Estimated by a model fitted to DFT

ML-predicted r2SCAN+rVV10 run on GaAs (110) [F-43m] on top of FeSe₂ (101) [Pnnm] finished: work of separation = 0.8 J m⁻²
ML-predicted r2SCAN+rVV10 run on Fm-3m Ni(111) on Pmmn Cu3Sn(001) finished: work of separation = 3.13 J m⁻²
ML-predicted r2SCAN+rVV10 run on Tc (10-10) [P6₃/mmc] on top of HfTe₂ (0001) [P-3m1] finished: work of separation = 1.38 J m⁻²
ML-predicted r2SCAN+rVV10 run on Cr(110) on HfSi(210) (FeB structure) (remark: this method has passed no lab check, and failed one on pairs that react) finished: work of separation = 3.67 J m⁻²
ML-predicted r2SCAN+rVV10 run on P63/mmc Mo2GaC(0001) on Fd-3m LuIr2(110) finished: work of separation = 5.2 J m⁻²
ML-predicted r2SCAN+rVV10 run on Al (100) [Fm-3m] on top of NdGa₂ (10-12) [P6/mmm] finished: work of separation = 1.99 J m⁻²
ML-predicted r2SCAN+rVV10 run on Ti₈C₅ (0001) [R-3m] on top of RbSmO₂ (0001) [R-3m] (remark: this method failed a lab check: work of separation) finished: work of separation = 0.49 J m⁻²
ML-predicted r2SCAN+rVV10 run on P4/mbm Hf3Si2(110) on Fm-3m Rh(111) finished: work of separation = 5.45 J m⁻²
ML-predicted r2SCAN+rVV10 run on SrF₂ (111) with a TiN (001) overlayer (remark: this method failed a lab check: a work of adhesion's change between two substrates) finished: work of separation = 0.53 J m⁻²
ML-predicted r2SCAN+rVV10 run on Ru₂Si (001) [Pnma] on top of ZrRu (100) [Pm-3m] finished: work of separation = 4.55 J m⁻²
ML-predicted r2SCAN+rVV10 run on TiSi (110) [Pnma] on top of Sr₂NI (10-14) [R-3m] (remark: this method failed a lab check: work of separation) finished: work of separation = 1.02 J m⁻²
ML-predicted r2SCAN+rVV10 run on Y₂C (10-14) [R-3m] on top of MoSi₂ (001) [I4/mmm] finished: work of separation = 3.11 J m⁻²
ML-predicted r2SCAN+rVV10 run on NbRu (110) [P4/mmm] on top of NaInS₂ (10-14) [R-3m] (remark: this method failed a lab check: work of separation) finished: work of separation = 2.12 J m⁻²
ML-predicted r2SCAN+rVV10 run on P6/mmm VB2(10-11) on Fddd Ag2SO4(001) (remark: this method failed a lab check: work of separation) finished: work of separation = 1.34 J m⁻²
ML-predicted r2SCAN+rVV10 run on Fm-3m TiC(100) on P213 FeSi(110) (remark: this method failed a lab check: work of separation) finished: work of separation = 2.96 J m⁻²
ML-predicted r2SCAN+rVV10 run on Cu(111) on ScN(001) (rock salt structure) (remark: this method failed its lab check) finished: work of separation = 1.56 J m⁻²
ML-predicted r2SCAN+rVV10 run on YB₆ (111) [Pm-3m] on top of BN (0001) [P6₃/mmc] (remark: this method failed a lab check: work of separation) finished: work of separation = 0.34 J m⁻²
ML-predicted r2SCAN+rVV10 run on Imm2 Cu2GeTe3(010) on R-3 Ba2BiSbO6(11-20) (remark: this method failed a lab check: work of separation) finished: work of separation = 0.54 J m⁻²
ML-predicted r2SCAN+rVV10 run on Pt (111) [Fm-3m] on top of CaGeN₂ (100) [I-42d] (remark: this method failed a lab check: work of separation) finished: work of separation = 2.81 J m⁻²
ML-predicted r2SCAN+rVV10 run on P63/mmc PdTe(0001) on Pm-3m RuAl(100) finished: work of separation = 3.57 J m⁻²
ML-predicted r2SCAN+rVV10 run on PdHg (101) [P4/mmm] on top of Ag₃Sn (021) [Pmmn] finished: work of separation = 1.91 J m⁻²
ML-predicted r2SCAN+rVV10 run on P6/mmm YCu5(0001) on Pmmn Cu3Al(100) finished: work of separation = 3.25 J m⁻²
ML-predicted r2SCAN+rVV10 run on LaMg (110) [Pm-3m] on top of Ta (100) [Im-3m] finished: work of separation = 2.79 J m⁻²
ML-predicted r2SCAN+rVV10 run on CoAl(110) on Si3N4(0001) (α-silicon nitride structure) (remark: this method failed its lab check) finished: work of separation = 2.35 J m⁻²